These calculated values have been blurred a little, so none is exact

GaN, As-for-N substitution neighboring a F interstitial
functional: approximate hybrid DFT (HSE06)
remark: As_N–F_i can rearrange into a lower defect; F_i can rearrange into a lower defect
binding energy of the complex (neutral defects, > 0 is attractive): 0.73 eV

InGaZnO₄ [P2/m], Li-for-Zn substitution neighboring a vacancy on the Ga sublattice, modeled as an ordered alloy
functional: approximate hybrid DFT (HSE06)
remark: the host may rearrange around Li_Zn–v_Ga(+2); Li_Zn–v_Ga can rearrange into a lower defect; the host may rearrange around v_Ga(0); v_Ga can rearrange into a lower defect
binding energy of the complex ((Li_Zn-V_Ga)•• from Li_Zn• + V_Ga× + h⁺, > 0 is attractive): 3.01 eV

AlN, Ga-for-Al substitution neighboring a native N interstitial
functional: approximate hybrid DFT (HSE06)
binding energy of the complex ((Ga_Al-Nᵢ)•• from Ga_Al× + Nᵢ••, > 0 is attractive): 0.31 eV

monoclinic Ga₂O₃, F-for-O substitution neighboring a vacancy on the Ga sublattice
functional: approximate hybrid DFT (HSE06)
remark: v_Ga can rearrange into a lower defect
binding energy of the complex ((F_O-V_Ga)× from F_O• + V_Ga′, > 0 is attractive): 1 eV

monoclinic HfO₂ [P2₁/c], Sc-for-Hf substitution neighboring a Sr-for-Hf substitution
functional: approximate hybrid DFT (HSE06)
remark: the host may rearrange around Sc_Hf–Sr_Hf(0); the host may rearrange around Sr_Hf(0)
binding energy of the complex (neutral defects, > 0 is attractive): 1.13 eV

alpha-quartz SiO₂ [P3₂21], Ge-for-Si substitution neighboring a vacancy on the Si sublattice
functional: approximate hybrid DFT (HSE06)
remark: Ge_Si–v_Si(-4) has rearranged away from the named sites; Ge_Si–v_Si(-4) may not be converged; Ge_Si–v_Si can rearrange into a lower defect; v_Si(-4) may not be converged
binding energy of the complex ((Ge_Si-V_Si)′′′′ from Ge_Si× + V_Si′′′′, > 0 is attractive): 0.39 eV

alpha-Al₂O₃ [R3̄c], Mg-for-Al substitution neighboring a vacancy on the Al sublattice
functional: approximate hybrid DFT (HSE06)
remark: Mg_Al–v_Al(+1) can rearrange into a lower defect; the host may rearrange around Mg_Al–v_Al(+1); Mg_Al–v_Al can rearrange into a lower defect; v_Al(+2) can rearrange into a lower defect; the host may rearrange around v_Al(+2); v_Al can rearrange into a lower defect
binding energy of the complex ((Mg_Al-V_Al)• from Mg_Al′ + V_Al••, > 0 is attractive): 0.65 eV

monoclinic ZrO2 [P21/c], Y on Zr's site next to interstitial H
functional: approximate hybrid DFT (HSE06)
remark: the host may rearrange around Y_Zr(+1)
binding energy of the complex (Fermi level at the host's own trapped hole's level, > 0 is attractive): 0.18 eV

C [Fd3̄m], Al on a lattice site neighboring P on a lattice site
functional: approximate hybrid DFT (HSE06)
binding energy of the complex ((Al_C-P_C)′′ from Al_C′ + P_C× + e⁻, > 0 is attractive): -1.22 eV

4H-SiC, S-for-C substitution neighboring a S-for-C substitution
functional: approximate hybrid DFT (HSE06)
binding energy of the complex ((S_C-S_C)••• from S_C• + S_C••, > 0 is attractive): -0.66 eV

ZnO, Sn-for-Zn substitution neighboring a vacancy on the O sublattice
functional: approximate hybrid DFT (HSE06)
remark: Sn_Zn–v_O(+4) may not be converged
binding energy of the complex ((Sn_Zn-V_O)•••• from Sn_Zn•• + V_O••, > 0 is attractive): -2.14 eV

CuAu-I ordered In₀.₅Ga₀.₅As, Si-for-In substitution neighboring a Te-for-As substitution, modeled as an ordered alloy
functional: approximate hybrid DFT (HSE06)
binding energy of the complex ((Si_In-Te_As)•• from Si_In• + Te_As•, > 0 is attractive): -0.33 eV

Si, Au–vacancy pair
functional: approximate hybrid DFT (HSE06)
binding energy of the complex ((Au_Si-V_Si)′ from Au_Si′ + V_Si×, > 0 is attractive): 3.46 eV

tetragonal SrTiO₃, F-for-O substitution neighboring a vacancy on the O sublattice
functional: approximate hybrid DFT (HSE06)
remark: sensitive to the host's soft mode; the perfect host can distort, which the reference lacks
binding energy of the complex ((F_O-V_O)••• from F_O• + V_O••, > 0 is attractive): 0.11 eV

CaF2 [Fm-3m], Na on Ca's site next to interstitial H
functional: approximate hybrid DFT (HSE06)
binding energy of the complex ((Na_Ca-Hᵢ)× from Na_Ca′ + Hᵢ•, > 0 is attractive): 0.88 eV

InP, C-for-P substitution neighboring an O-for-P substitution
functional: approximate hybrid DFT (HSE06)
binding energy of the complex (neutral defects, > 0 is attractive): 1.94 eV

rutile GeO₂ [P4₂/mnm], Sb-for-Ge substitution neighboring a Sb-for-Ge substitution
functional: approximate hybrid DFT (HSE06)
binding energy of the complex ((Sb_Ge-Sb_Ge)•• from Sb_Ge• + Sb_Ge•, > 0 is attractive): 0.05 eV

β-Si3N4 [P63/m], Ge on Si's site next to a vacancy of N
functional: approximate hybrid DFT (HSE06)
binding energy of the complex ((Ge_Si-V_N)× from Ge_Si× + V_N×, > 0 is attractive): 1.15 eV

cubic Y₂O₃, Al-for-Y substitution neighboring a Ge-for-Y substitution
functional: approximate hybrid DFT (HSE06)
binding energy of the complex ((Al_Y-Ge_Y)′ from Al_Y× + Ge_Y′, > 0 is attractive): 0.08 eV

zinc-blende ZnS, Cl-for-S substitution neighboring a Na-for-Zn substitution
functional: approximate hybrid DFT (HSE06)
binding energy of the complex (neutral defects, > 0 is attractive): 4.17 eV

ordered Hf₀.₅Zr₀.₅O₂ [Pc], Ta-for-Hf substitution neighboring a vacancy on the Hf sublattice, modeled as an ordered alloy
functional: approximate hybrid DFT (HSE06)
remark: the host may rearrange around Ta_Hf–v_Hf(0); the host may rearrange around v_Hf(-1); v_Hf can rearrange into a lower defect
binding energy of the complex ((Ta_Hf-V_Hf)× from Ta_Hf• + V_Hf′, > 0 is attractive): 0.51 eV

Ge, As on a lattice site neighboring Ga on a lattice site
functional: approximate hybrid DFT (HSE06)
binding energy of the complex (neutral defects, > 0 is attractive): 1.44 eV

hexagonal La2O3 [P-3m1], Sr on La's site next to Y on La's site
functional: approximate hybrid DFT (HSE06)
binding energy of the complex ((Sr_La-Y_La)× from Sr_La× + Y_La×, > 0 is attractive): 0.13 eV

GaP, Cd-for-Ga substitution neighboring a Te-for-P substitution
functional: approximate hybrid DFT (HSE06)
binding energy of the complex (E_F at the CBM, > 0 is attractive): 0.33 eV

cubic Sc2O3 [Ia-3], N on O's site next to Si on Sc's site
functional: approximate hybrid DFT (HSE06)
binding energy of the complex (E_F at midgap, > 0 is attractive): 0.56 eV

BN [F-43m], O on N's site next to Si on B's site
functional: approximate hybrid DFT (HSE06)
binding energy of the complex (neutral defects, > 0 is attractive): 2.62 eV

zinc-blende ZnSe [F-43m], In on Zn's site next to Li on Zn's site
functional: approximate hybrid DFT (HSE06)
binding energy of the complex (E_F at midgap, > 0 is attractive): 0.64 eV

molybdenite (MoS₂) [P6₃/mmc], Nb-for-Mo substitution neighboring a Se-for-S substitution
functional: approximate hybrid DFT (HSE06)
binding energy of the complex ((Nb_Mo-Se_S)′ from Nb_Mo′ + Se_S×, > 0 is attractive): -0.03 eV

bixbyite In2O3 [Ia-3], F on O's site next to N on O's site
functional: approximate hybrid DFT (HSE06)
binding energy of the complex (E_F at midgap, > 0 is attractive): -0.13 eV